| crystal | symmetry | case | functional | remark | result |
|---|---|---|---|---|---|
| rhombohedral ErWO4Cl | R-3c | missing Cl atom (VCl), defect formation energy minimized over growth conditions | ML-r2SCAN with HSE06 band edges | further charges may be stable | defect formation energy E^f for a mid-gap Fermi level 0.32 eV |
| I4/mmm TiAl3(101) on Fm-3m Li2Se(111) | - | - | ML-r2SCAN+rVV10 with HSE06 band edges | this method failed a lab check | ΦBn 1.15 eV |
| monoclinic Ag2SnTe2S(11-1) slab | Cc | - | ML-DFT-r2SCAN | - | E_surf 0.25 J/m^2 |
| amorphous Zr91Cr9 oxide | - | - | ML-r2SCAN with HSE06's shift | a learned potential made the glass; this method failed a lab check | estimated Tauc gap 4.31 eV |
| crystalline WPbC2 on amorphous Al2O3 with 7 O/nm² between them | - | - | ML-DFT-r2SCAN | a learned potential made the glass; this method failed a lab check | EWF 4.60 eV |
| rhombohedral Ca4Zr4Ge4Se15O5 | R3 | - | ML-DFT-r2SCAN | - | heat of formation -1.73 eV atom⁻¹ |
| ScMnNb2InS8 | P-6m2 | - | ML-DFT-r2SCAN | - | modulus of rigidity (G) 23.3 GPa |
| ScNbVGaO8 | P3121 | - | ML-DFT-r2SCAN | - | static relative permittivity 20.7 |
| Tl(0001) coating on Ti-terminated CaTiO3(010) | - | - | ML-r2SCAN+rVV10 | this method failed a lab check | reversible work per unit area to separate the interface into two free surfaces 0.60 J/m^2 |
| orthorhombic Ca2LaCu3O7 | Pmmm | - | ML-DFT-r2SCAN | - | bulk modulus B 139 GPa |
| hexagonal Sr3AsP2 | P-62m | - | ML-r2SCAN+rVV10 | without LO-TO splitting | ω_max(Γ) 413 1/cm |
| GexSi1−xO2 (x = 0.7)/single-layer WSe2 interface | - | - | ML-r2SCAN with hybrid band edges | a learned potential made the glass; this method failed a lab check | conduction-edge offset (insulator relative to the semiconductor) 0.52 eV |
| Fm-3m NaBr(110) on Fddd Sc2Se3(001) | - | - | ML-r2SCAN+rVV10 with HSE06 band edges | - | VBO (film − the substrate) -2.33 eV |
| CaBe7Ge3S14 | I-42d | - | ML-DFT-r2SCAN | - | mean κ_lat at 300 K with no phonon–isotope scattering (r2SCAN phonon BTE) 3.8 W/m-K |
| orthorhombic ordered Mg0.75Cd0.25O | Pmmm | - | ML-DFT-r2SCAN | - | effective mass of electrons 0.32 m0 |
| a-Ta0.44Si0.33Mg0.23O1.99 | - | - | an ML model of a learned potential | - | mass density (ρ) 4.95 g cm⁻³ |
| tetragonal TiTe2PtO8 | P-421m | - | ML-r2SCAN+U | - | hole effective mass 2.67 m0 |
| monoclinic W2Te3(001) slab | C2/m | - | ML-rev-vdW-DF2 | - | workfunction 4.56 eV |
| trigonal Cs3Bi(PO4)2 | P-3m1 | - | ML-DFT-r2SCAN | - | heat of formation -2.28 eV atom⁻¹ |
| trigonal Li3ScF6 | P-3c1 | missing Li atom (VLi) | ML-DFT-HSE06 | further charges may be stable | (+1/0) CTL above the VBM 0.71 eV |
| orthorhombic Sr2La2GaCo4Cu5Ag | Fddd | - | ML-DFT-r2SCAN | - | estimated bandgap energy 0.00 eV |
| monoclinic TaIrGe | P21/c | - | ML-DFT-r2SCAN | - | bulk modulus B 233 GPa |
| Ni2GeSe4 (2L) | - | - | ML-r2SCAN+rVV10 | this method failed a lab check | energy per unit area required to separate the layers 0.370 J/m^2 |
| monoclinic CaCo(VO4)2 | Cm | - | ML-r2SCAN+U | without LO-TO splitting | ω_max(Γ) 968 1/cm |